Estimated by a model fitted to DFT

Im-3m W(111) on P-6m2 TaN(10-10) was studied in ML-r²SCAN+rVV10, where its work of separation equals 3 J/m².

Within ML-r²SCAN+rVV10, FeB-type ZrGe(001) on cubic Mo3Si(110) is found to have a work of separation of 3.8 J/m².

hexagonal Hf(0001) on hexagonal ZnO(0001)A was studied in ML-r²SCAN+rVV10 (remark: this method failed a lab check: work of separation), where its work of separation equals 5.4 J/m².

tetragonal CuBSe2(101) on orthorhombic InPO4(011) was studied in ML-r²SCAN+rVV10, where its work of separation equals 0.8 J/m².

Within ML-r²SCAN+rVV10, hexagonal ZnO(11-20) on tetragonal TmOI(001) is found to have a work of separation of 0.5 J/m².

Within ML-r²SCAN+rVV10, tetragonal Co2B(110) on hexagonal PrBr3(11-20) (remark: this method failed a lab check: work of separation) is found to have a work of separation of 0.8 J/m².

hexagonal Ti2AlC(0001) on rhombohedral In6WO12(0001) was studied in ML-r²SCAN+rVV10 (remark: this method failed a lab check: work of separation), where its work of separation equals 4.1 J/m².

foordite SnNb2O6(100) on orthorhombic BeSiN2(100) was studied in ML-r²SCAN+rVV10, where its work of separation equals 1.4 J/m².

Within ML-r²SCAN+rVV10, hexagonal Ti(10-10) on CsCl-type TmTl(111) is found to have a work of separation of 2.9 J/m².

Within ML-r²SCAN+rVV10, cubic Nb3Al2C(110) on hexagonal Co(10-10) is found to have a work of separation of 3.6 J/m².

the Au(111)/OsB2(110) (ruthenium diboride type) interface was studied in ML-r²SCAN+rVV10 (remark: this method has passed no lab check, and failed one on pairs that react), where its work of separation equals 2.4 J/m².

hexagonal Ru(10-11) on trigonal CaMg2Bi2(0001) was studied in ML-r²SCAN+rVV10 (remark: this method failed a lab check: work of separation), where its work of separation equals 2.1 J/m².